Estimated by a model fitted to DFT

Crystal, Method, Remark, Work of separation W_sep [J m-2]
I4/mcm W5Si3(110) on P63/mcm Zr5Ge3(10-10), estimated r2SCAN+rVV10, -, 3.92
InF3(0001)/CdBr2(0001) [4H polytype] interface, estimated r2SCAN+rVV10, -, 0.22
AlB2(10-11)/MoB(001) interface, estimated r2SCAN+rVV10, -, 2.97
Hf3Si2(111)/PrMg(100) interface, estimated r2SCAN+rVV10, -, 2.44
La(111)/TaC(001), estimated r2SCAN+rVV10, "this method has passed no lab check, and failed one on pairs that react", 2.52
P63/mmc La(0001) on Fm-3m Ag(111), estimated r2SCAN+rVV10, -, 2.06
SnF3(100)/RuSb2(010) interface, estimated r2SCAN+rVV10, -, 0.6
Au2O3(110)/LiBr(110) interface, estimated r2SCAN+rVV10, -, 1.29